# Machine-learning estimates for real and hypothetical materials

crystal & method & remark & result \\
\hline
barium stannate/PbHf0.5Zr0.5O3, pseudomorphic on SrHfO3(001) & an ML model of a dielectric-dependent hybrid with spin–orbit coupling & this method failed a lab check & VBO (BaSnO3 relative to PbZr0.5Hf0.5O3) -1.32 eV \\
Ca0.5Sr0.5SnO3/KSb0.5Ta0.5O3, pseudomorphic on NdGaO3(001) & an ML model of a dielectric-dependent hybrid with spin–orbit coupling & this method failed a lab check & VBO (Sr0.5Ca0.5SnO3 relative to KTa0.5Sb0.5O3) 0.04 eV \\
lead hafnate/sodium antimonate, pseudomorphic on BaTiO3(001) & an ML model of a dielectric-dependent hybrid with spin–orbit coupling & this method failed a lab check & VBO (PbHfO3 relative to NaSbO3) 1.35 eV \\
β-In0.5Al0.5GaO3/β-Ga1.75Al0.25O3, pseudomorphic on β-Al0.75In0.5Ga0.75O3(−201) & an ML model of a dielectric-dependent hybrid with spin–orbit coupling & this method failed a lab check & VBO (β-Al0.5In0.5GaO3 relative to β-Al0.25Ga1.75O3) 0.30 eV \\
β-In0.5Al1.5O3/β-Al0.25In0.25Ga1.5O3, pseudomorphic on β-Al0.5Ga1.5O3(010) & an ML model of a dielectric-dependent hybrid with spin–orbit coupling & this method failed a lab check & VBO (β-Al1.5In0.5O3 relative to β-Al0.25In0.25Ga1.5O3) -0.24 eV \\
La0.5Y0.5ScO3/Sr0.5Pb0.5TiO3 on SrSnO3(001) & an ML model of a dielectric-dependent hybrid with spin–orbit coupling & this method failed a lab check & VBO (La0.5Y0.5ScO3 relative to Sr0.5Pb0.5TiO3) -0.95 eV \\
silver niobate/Ba0.5Ca0.5Sn0.75Ti0.25O3, pseudomorphic on SrTiO3(001) & an ML model of a dielectric-dependent hybrid with spin–orbit coupling & this method failed a lab check & VBO (AgNbO3 relative to Ba0.5Ca0.5Sn0.75Ti0.25O3) 1.37 eV \\
BaTi0.25Hf0.75O3/Bi0.5La0.5AlO3, pseudomorphic on AgTaO3(001) & an ML model of a dielectric-dependent hybrid with spin–orbit coupling & this method failed a lab check & VBO (BaHf0.75Ti0.25O3 relative to La0.5Bi0.5AlO3) -0.41 eV \\
barium titanate/Ag0.5K0.5TaO3, pseudomorphic on PbTi0.5Ge0.5O3(001) & an ML model of a dielectric-dependent hybrid with spin–orbit coupling & this method failed a lab check & VBO (BaTiO3 relative to K0.5Ag0.5TaO3) 0.08 eV \\
BaZrO3/Sr0.5Pb0.5HfO3 on SrSnO3(001) & an ML model of a dielectric-dependent hybrid with spin–orbit coupling & this method failed a lab check & VBO (BaZrO3 relative to Sr0.5Pb0.5HfO3) -1.20 eV \\
La0.5Bi0.5Ga0.75In0.25O3/LaScO3 on BaSnO3(001) & an ML model of a dielectric-dependent hybrid with spin–orbit coupling & this method failed a lab check & VBO (La0.5Bi0.5Ga0.75In0.25O3 relative to LaScO3) 0.59 eV \\
Pb0.5Ba0.5HfO3/potassium niobate, pseudomorphic on Sr0.5Ca0.5HfO3(001) & an ML model of a dielectric-dependent hybrid with spin–orbit coupling & this method failed a lab check & VBO (Ba0.5Pb0.5HfO3 relative to KNbO3) 0.38 eV \\